Compound, Functional, Remark, W_sep [J/m²]
R-3c CaCO3(10-14) on top of Pnnm InS(010), ML-r²SCAN+rVV10, this method failed a lab check, 0.7
F-43m CuI(110) on Pm-3m PbTiO3(100), ML-r²SCAN+rVV10, this method failed a lab check, 0.3
Fm-3m NiO(100) on top of Fm-3m NaCl(100), ML-r²SCAN+rVV10, this method failed a lab check, 0.5
"F-43m GaP(110) on P63/mmc Mg(0001), fit 3", ML-r²SCAN+rVV10, this method failed a lab check, 1.1
"C2/c YNbO4(010) on top of Fm-3m Cu(111), fit 3", ML-r²SCAN+rVV10, this method failed a lab check, 1.0
P-3m1 SnS2(0001) on top of Pm-3m BaZrO3(100), ML-r²SCAN+rVV10, this method failed a lab check, 0.4
Cmcm YSi(001) on top of I41md TaP(001), ML-r²SCAN+rVV10, this method failed a lab check, 3.3
"Pm-3m Ca3PN(110) on top of Cmc21 BaZnF4(010), fit 2", ML-r²SCAN+rVV10, this method failed a lab check, 0.7
I4/mmm SnF4(001) on top of Fm-3m MgO(100), ML-r²SCAN+rVV10, this method failed a lab check, 0.4
I222 Ag2BaSnS4(001) on top of Im-3 IrAs3(110), ML-r²SCAN+rVV10, this method failed a lab check, 1.0
P-3m1 Ta2C(01-11) on Pnma Ca2Sn(100), ML-r²SCAN+rVV10, this method failed a lab check, 1.5
P-42m AgIn5Se8(001) on top of P-4m2 Ga2AsP(100) [zincblende (110)], ML-r²SCAN+rVV10, this method failed a lab check, 0.4
"P4/nmm WO3(001) on top of Pnma BaSi2O5(100), fit 2", ML-r²SCAN+rVV10, this method failed a lab check, 0.2
"Pbcn W2C(111) on top of P63mc ZnSe(10-10), fit 2", ML-r²SCAN+rVV10, this method failed a lab check, 2.0
C2/m CuAl(001) on top of P21/c HfO2(11-1), ML-r²SCAN+rVV10, this method failed a lab check, 1.3
Fd-3m ZrW2(100) on Fm-3m Rh2P(100), ML-r²SCAN+rVV10, this method failed a lab check, 5.8
Pnma Pt2Ge3(100) on Pm-3n Mo3Te(111), ML-r²SCAN+rVV10, this method failed a lab check, 3.7
P4/mmm TiAl(110) on top of P6/mmm TiB2(10-12), ML-r²SCAN+rVV10, this method failed a lab check, 4.0
"Pm-3n Nb3Pt(110) on top of Pm-3n Mo3Ga(110), fit 2", ML-r²SCAN+rVV10, this method failed a lab check, 5.9
P63/mmc Ta2AlC(0001) on top of R3m ZrCl2(0001), ML-r²SCAN+rVV10, this method failed a lab check, 0.4
Fm-3m Pb(100) on top of P21/m TiS3(001), ML-r²SCAN+rVV10, this method failed a lab check, 0.5
Pnnm CaBr2(100) on top of P63/mmc Ru(10-10), ML-r²SCAN+rVV10, this method failed a lab check, 1.0
"Pm-3m LaB6(111) on Im-3m V(100), fit 4", ML-r²SCAN+rVV10, this method failed a lab check, 3.2
Pnma InSbS3(001) on top of R-3c Ga2O3(01-12), ML-r²SCAN+rVV10, this method failed a lab check, 0.5
P63/mmc Tl(10-11) on top of F-43m AlAs(110), ML-r²SCAN+rVV10, this method failed a lab check, 0.6
F-43m HoAuSn(110) on top of P-4m2 CdZnTe2(100) [zincblende (110)], ML-r²SCAN+rVV10, this method failed a lab check, 1.5
P63/mmc VP(10-10) on top of Pm-3m BaSnO3(100), ML-r²SCAN+rVV10, this method failed a lab check, 1.5
C2/c SrSiO3(10-1) on top of Cmc21 Rb2S3(110), ML-r²SCAN+rVV10, this method failed a lab check, 0.5
P-3m1 CaZn2As2(0001) on top of Cmce Ba5Sb4(201), ML-r²SCAN+rVV10, this method failed a lab check, 0.9
P-3m1 CaO2H2(0001) on top of P3121 GaAsO4(0001), ML-r²SCAN+rVV10, this method failed a lab check, 1.1
Pca21 ZrO2(100) on top of Pm-3m BaZrO3(100), ML-r²SCAN+rVV10, this method failed a lab check, 2.1
"I4/mcm Pt3Ge(112) on top of R-3m Ba3P2O8(0001), fit 2", ML-r²SCAN+rVV10, this method failed a lab check, 0.8